ML-r²SCAN+rVV10 gives La(001) on Si-ended La2SiO5(010) (X1 oxyorthosilicate structure) a separation between the metal and substrate slabs of 1.74 Å.

ML-r²SCAN+rVV10 predicts that Fe(110) on Ta-ended Ta2B(001) (CuAl2 structure) has a separation between the metal and substrate slabs of 2.24 Å.

ML-r²SCAN+rVV10 gives the LiTaO3(10−10)–Ag(001) interface a separation between the metal and substrate slabs of 1.97 Å.

ML-r²SCAN+rVV10 predicts that the TaN-terminated tungsten carbide-structured TaN(10−11)–CoAl(110) interface has a separation between the metal and substrate slabs of 2.01 Å.

ML-r²SCAN+rVV10 gives the RuB2(210)–TiN(001) interface a separation between the metal and substrate slabs of 1.61 Å.

ML-r²SCAN+rVV10 gives the PbWO4(001)–Sb(0001) interface a separation between the metal and substrate slabs of 2.74 Å.

ML-r²SCAN+rVV10 gives the Y2SiO5(001)–Ni(001) interface a separation between the metal and substrate slabs of 1.86 Å.

ML-r²SCAN+rVV10 predicts that the LiAlO2(100)–Pb(111) interface has a separation between the metal and substrate slabs of 3.16 Å.

ML-r²SCAN+rVV10 predicts that the LiTaO3(10−10)–Na(110) interface has a separation between the metal and substrate slabs of 1.25 Å.

ML-r²SCAN+rVV10 gives Ag(111) on VC(001) (rock salt structure) a separation between the metal and substrate slabs of 2.42 Å.

ML-r²SCAN+rVV10 predicts that the LaGaO3(010)–Cu(001) interface has a separation between the metal and substrate slabs of 1.54 Å.

ML-r²SCAN+rVV10 predicts that the MoO3(100)–Ir(111) interface has a separation between the metal and substrate slabs of 2.08 Å.

ML-r²SCAN+rVV10 gives Ru(0001) on B2O3(01−11) (trigonal boria structure) a separation between the metal and substrate slabs of 2.17 Å.

ML-r²SCAN+rVV10 gives the LaB6(111)–Sr(111) interface a separation between the metal and substrate slabs of 2.32 Å.

ML-r²SCAN+rVV10 gives the BaO(001)–Ir(001) interface a separation between the metal and substrate slabs of 2.31 Å.

ML-r²SCAN+rVV10 gives the Nb2O5(110)–CuAu(101) interface a separation between the metal and substrate slabs of 2.13 Å.